Surrogate-model predictions

a-InGeSi (atomic ratio In:Ge:Si = 24:27:49) | ML-r2SCAN with HSE06's shift (remark: a learned potential made the glass; this method failed a lab check) | estimated Tauc optical gap 0.77 eV
a-WInSiS (atomic ratio W:In:Si:S = 48:17:27:8) | ML-r2SCAN with HSE06's shift (remark: a learned potential made the glass; this method failed a lab check) | estimated Tauc optical gap 2.24 eV
a-Hf22.5Al7.3Ti4.8O65.5 | ML-r2SCAN with HSE06's shift (remark: a learned potential made the glass; this method failed a lab check) | estimated Tauc optical gap 4.33 eV
a-GeSiTeS (atomic ratio Ge:Si:Te:S = 8:11:78:3) | ML-r2SCAN with HSE06's shift (remark: a learned potential made the glass; this method failed a lab check) | estimated Tauc optical gap 0.70 eV
amorphous Zr73W27 oxide | ML-r2SCAN with HSE06's shift (remark: a learned potential made the glass; this method failed a lab check) | estimated Tauc optical gap 4.20 eV
a-TiAsSbS (atomic ratio Ti:As:Sb:S = 38:30:14:18) | ML-r2SCAN with HSE06's shift (remark: a learned potential made the glass; this method failed a lab check) | estimated Tauc optical gap 1.79 eV
amorphous Zr92Ti8 oxynitride with 23% N | ML-r2SCAN with HSE06's shift (remark: a learned potential made the glass; this method failed a lab check) | estimated Tauc optical gap 3.43 eV
a-GeAsSbTe (atomic ratio Ge:As:Sb:Te = 41:16:22:21) | ML-r2SCAN with HSE06's shift (remark: a learned potential made the glass; this method failed a lab check) | estimated Tauc optical gap 0.29 eV